At the ML-r²SCAN with HSE06's shift level, In9As22Te19Se50 glass (remark: a learned potential made the glass; this method failed a lab check) shows an estimated Tauc optical gap of 1.11 eV.
According to ML-r²SCAN with HSE06 band edges, substitutional aluminum on the cesium site in CsSiAsTe in C2/c, No. 15 (remark: further charges may be stable) has a (0/-) CTL above the VBM of 1.60 eV.
According to ML-DD-RSH-CAM, a germanium monovacancy in Cd2GeP4 in Pnma, No. 62 (remark: further charges may be stable) has a (+/0) CTL above the VBM of 0.40 eV.
According to ML-G0W0 with spin-orbit coupling, ScTaCo2BiSb in P-4 has an estimated bandgap of 0.98 eV.
According to ML-r²SCAN+rVV10, Ni2MgTe6 in P-31m has a modulus of rigidity (G) of 20.9 GPa.
At the ML-r²SCAN+rVV10 level, Hf21As14Te26S39 glass (remark: a learned potential made the glass) shows a Young's modulus of 30.4 GPa.
At the ML-r2SCAN level, HfTiAl2C2N2(0001) in R-3m, No. 166 shows a surface energy per unit area of 1.65 J/m².
At the ML-r2SCAN level, SrTi5O11(011) in P21/c, No. 14 shows an ionisation energy of 7.28 eV.
According to ML-r2SCAN, CaZn8Fe2P4O22 in R-3, No. 148 (T/K = 300) has a lattice contribution to thermal conductivity in the isotopically pure limit of 2.03 W/mK.
At the ML-r2SCAN level, BiFeO3 in R-3c, No. 167 (T/K = 300) shows a lattice contribution to thermal conductivity in the isotopically pure limit of 2.74 W/mK.
According to ML-r2SCAN, the (001) surface of Ba7MgW8C24 in P1 has a surface energy per unit area of 0.53 J/m².
At the ML model of the study of a defect (r²SCAN, against HSE06's band edges) level, a potassium interstitial defect in La3Sc2AlO9 in P-1, No. 2 (remark: further charges may be stable) shows a ΔHf of the defect at EF = E_VBM + Eg/2 in its most favorable growth limit of 6.23 eV.